Surrogate-model predictions

Within estimated HSE06, the Cl_N-H_i pair in hexagonal BN (remark: shallow levels aren't counted) is found to have a transition level above valence band (+3/+1) of 0.27 eV.
A nearest-neighbor pair of magnesium substituting for gallium and a Ba_Ga substitution in wurtzite GaN was studied in ML-predicted HSE06, where its pair binding energy (Ba_Ga(+1) + Mg_Ga(0) → Ba_Ga–Mg_Ga(+1)) equals 0.81 eV.